Estimates, from a fitted model

# ML-estimated volume per atom [Å³/atom]; ML-estimated formation enthalpy [eV/atom]; ML-estimated bulk modulus [gigapascals]
PbPd = 21 -0.36 86
Er$_6$Br$_7$ = 29 -1.63 31.9
SrH$_6$In$_6$N$_4$ = 15.5 -0.16 39.4
CaGaInO$_7$Zn$_3$ = 12.4 -2.15 141
SnH$_2$Ir$_2$CO$_9$ = 10.8 -1.24 106
BiTeIr (space group P213) = 23 -0.34 128
K$_4$Sr$_3$F$_{10}$ = 18.7 -3.62 42.0
YbZnCd = 23 -0.36 51
Mg$_2$GaB$_2$Ir$_5$ = 12.8 -0.52 243
K$_3$Ga$_3$P$_4$O$_{16}$ = 13.9 -2.55 47.3
GdRhS$_3$ = 18.5 -1.41 107
InH$_2$C$_6$Se$_4$N$_2$Cl$_4$ = 19.8 -0.06 10.8
orthorhombic TbCoB$_4$ (space group Pbam) = 9.7 -0.64 201
KNaCrS$_4$ = 25 -0.95 18.7
BiC$_2$ON$_9$H$_6$I = 13.1 0.04 16.5
CoWH$_2$SeS$_7$ = 20 -0.33 21.6
Cs$_{12}$Zr$_8$GeO$_4$ = 36 -0.78 18.1
Ba$_2$AlAgS$_4$ = 26 -1.72 47.5
CaCoSiHO$_5$ = 10.0 -2.42 117
BaCe$_{0.7}$Nd$_{0.2}$Bi$_{0.06}$Cr$_{0.04}$O$_{2.85}$ = 17.1 -3.37 99
TlZn = 22 0.04 42.7
In6MoS12 = 23 -0.66 37.9
PH3CS3F6 = 14.8 -1.32 8.8
Sr$_2$HfNbSe$_6$ = 25 -1.61 59
cubic CsC (space group P-43n) = 34 -0.02 14.9
Rb$_2$EuCS$_3$F$_3$ = 22 -2.14 23.8
Mn$_3$Cu$_{0.8}$Co$_{0.2}$N$_{0.88}$ = 12.0 -0.24 127
RbCrFeP$_3$O$_{11}$ = 13.2 -2.40 65
NdGePd$_2$ = 19.0 -0.91 106
La$_{0.7}$Ho$_{0.3}$ = 35 -0.05 31.0
Ba$_4$LiAl$_2$B$_8$Br$_3$O$_{18}$ = 14.0 -2.92 61
K$_3$TlPt$_5$ = 21 -0.26 84